## Al(111) on a sinoite-type Si2N2O(110) substrate
ML-r²SCAN+rVV10 with HSE06 band edges results
Schottky barrier height for electrons: 3.76 eV

## Ag(001) on a rock salt-type NaF(110) substrate
ML-r²SCAN+rVV10 with HSE06 band edges results
Schottky barrier height for electrons: 3.65 eV

## Sc(0001) on a TiO2(001) (brookite type) substrate
ML-r²SCAN+rVV10 with HSE06 band edges results
Schottky barrier height for electrons: 0.21 eV

## NiAl(110) on a lithium niobate-type LiTaO3(11−20) substrate
ML-r²SCAN+rVV10 with HSE06 band edges results
Schottky barrier height for electrons: 1.14 eV

## Pt(001) on La2SiO5(100) (X1 oxyorthosilicate structure)
ML-r²SCAN+rVV10 with HSE06 band edges results
Schottky barrier height for electrons: 3.54 eV

## RuAl(110) on a SiO2(111) (α-cristobalite type) substrate
ML-r²SCAN+rVV10 with HSE06 band edges results
Schottky barrier height for electrons: 4.49 eV

## Co(0001) on an orthorhombic perovskite-type LaInO3(001) substrate
ML-r²SCAN+rVV10 with HSE06 band edges results
Schottky barrier height for electrons: 1.38 eV

## Tl(0001) on MgTiO3(0001) (ilmenite structure)
ML-r²SCAN+rVV10 with HSE06 band edges results
Schottky barrier height for electrons: 1.63 eV

## Pt3Sn(111) on an antifluorite-type Na2O(111) substrate
ML-r²SCAN+rVV10 with HSE06 band edges results
Schottky barrier height for electrons: 2.28 eV

## NiAl(110) on an orthorhombic perovskite-type NaTaO3(001) substrate
ML-r²SCAN+rVV10 with HSE06 band edges results
Schottky barrier height for electrons: 0.09 eV

## Au(111) on a zircon-type YPO4(100) substrate
ML-r²SCAN+rVV10 with HSE06 band edges results
Schottky barrier height for electrons: 4.29 eV

## Cr(110) on a Pb-terminated tetragonal perovskite-type PbTiO3(100) substrate
ML-r²SCAN+rVV10 with HSE06 band edges results
Schottky barrier height for electrons: 0.63 eV

## Zn(0001) on a bismite-type Bi2O3(−101) substrate
ML-r²SCAN+rVV10 with HSE06 band edges results
Schottky barrier height for electrons: 1.33 eV

## Ga(010) on a BN(0001) (layered boron nitride type) substrate
ML-r²SCAN+rVV10 with HSE06 band edges results
Schottky barrier height for electrons: 3.46 eV

## Bi(0001) on an orthorhombic perovskite-type LaInO3(010) substrate
ML-r²SCAN+rVV10 with HSE06 band edges results
Schottky barrier height for electrons: 1.57 eV

## Cu(001) on a wurtzite-type BeO(10−10) substrate
ML-r²SCAN+rVV10 with HSE06 band edges results
Schottky barrier height for electrons: 5.17 eV

## Pt3Sn(111) on a rhombohedral trifluoride-type AlF3(11−20) substrate
ML-r²SCAN+rVV10 with HSE06 band edges results
Schottky barrier height for electrons: 1.92 eV

## Ag(111) on a rock salt-type NaCl(110) substrate
ML-r²SCAN+rVV10 with HSE06 band edges results
Schottky barrier height for electrons: 2.84 eV

## Pd(111) on a thortveitite-type Y2Si2O7(111) substrate
ML-r²SCAN+rVV10 with HSE06 band edges results
Schottky barrier height for electrons: 3.16 eV

## RuAl(110) on an olivine-type Mg2SiO4(100) substrate
ML-r²SCAN+rVV10 with HSE06 band edges results
Schottky barrier height for electrons: 3.33 eV

## Re(0001) on LaInO3(010) (orthorhombic perovskite structure)
ML-r²SCAN+rVV10 with HSE06 band edges results
Schottky barrier height for electrons: 1.55 eV

## Bi(0001) on a Hf-terminated orthorhombic perovskite-type SrHfO3(010) substrate
ML-r²SCAN+rVV10 with HSE06 band edges results
Schottky barrier height for electrons: 3.12 eV

## Cu3Au(111) on a wurtzite-type BeO(10−10) substrate
ML-r²SCAN+rVV10 with HSE06 band edges results
Schottky barrier height for electrons: 5.48 eV

## Pt(001) on a fluorite-type PbF2(111) substrate
ML-r²SCAN+rVV10 with HSE06 band edges results
Schottky barrier height for electrons: 3.21 eV

## Cu(001) on a bixbyite-type Y2O3(110) substrate
ML-r²SCAN+rVV10 with HSE06 band edges results
Schottky barrier height for electrons: 2.30 eV

## Ga(010) on a rutile-type MgF2(100) substrate
ML-r²SCAN+rVV10 with HSE06 band edges results
Schottky barrier height for electrons: 2.91 eV

## Ca(111) on a berlinite-type AlPO4(10−12) substrate
ML-r²SCAN+rVV10 with HSE06 band edges results
Schottky barrier height for electrons: 1.89 eV

## Fe(110) on a β-YF3-type YF3(010) substrate
ML-r²SCAN+rVV10 with HSE06 band edges results
Schottky barrier height for electrons: 3.59 eV

## Nb(110) on a thortveitite-type Y2Si2O7(110) substrate
ML-r²SCAN+rVV10 with HSE06 band edges results
Schottky barrier height for electrons: 1.79 eV

## CuAu(101) on a La-terminated X1 oxyorthosilicate-type La2SiO5(010) substrate
ML-r²SCAN+rVV10 with HSE06 band edges results
Schottky barrier height for electrons: 2.86 eV

## Pt(111) on an ilmenite-type MgTiO3(0001) substrate
ML-r²SCAN+rVV10 with HSE06 band edges results
Schottky barrier height for electrons: 3.32 eV

## W(110) on an In2O3(110) (bixbyite type) substrate
ML-r²SCAN+rVV10 with HSE06 band edges results
Schottky barrier height for electrons: -0.57 eV